Predictions of a model fitted to DFT for possibly hypothetical materials (not calculations):

We ran ML-r²SCAN+rVV10 on Ag$_2$RaBaP$_2$ (space group P-3m1) and found that its vibrational free energy (298 K) is -48 meV/atom.
When La16TiSi7O40 (space group Pmn21) is calculated with ML-r²SCAN, the vibrational free energy (298 K) is 37 meV/atom.
When BaGe$_3$ (space group P6$_3$/mmc) is calculated with ML-r²SCAN, the vibrational free energy (298 K) is -56 meV/atom.
When ordered MoSe$_{0.25}$S$_{1.75}$ (space group P6$_3$mc) is calculated with ML-r²SCAN, the vibrational free energy (298 K) is 21 meV/atom.
When GaF3 (space group R-3c) is calculated with ML-r²SCAN, the vibrational free energy (298 K) is 31 meV/atom.
When FeBa$_3$PO$_7$ (space group I4mm) is calculated with ML-r²SCAN+U, the vibrational free energy (298 K) is 28 meV/atom.
When ZrSc$_2$SiAg$_2$S$_8$ (space group Cm) is calculated with ML-r²SCAN, the vibrational free energy (298 K) is -9 meV/atom.
We ran ML-r²SCAN on W$_6$Co$_3$TaTh$_3$ (space group P6$_3$/mmc) and found that its vibrational free energy (298 K) is -36 meV/atom.
We ran ML-r²SCAN on MnV2Se2O2 (space group C2/m) and found that its vibrational free energy (298 K) is 6 meV/atom.
When NiCuCa$_2$O$_2$Se$_2$ (space group P3m1) is calculated with ML-r²SCAN, the vibrational free energy (298 K) is -5 meV/atom.
We ran ML-r²SCAN+U on Ni2Si(V2O7)2 (space group C2/c) and found that its vibrational free energy (298 K) is 56 meV/atom.
We ran ML-r²SCAN on BiDyO$_4$ (space group P2$_1$/c) and found that its vibrational free energy (298 K) is 26 meV/atom.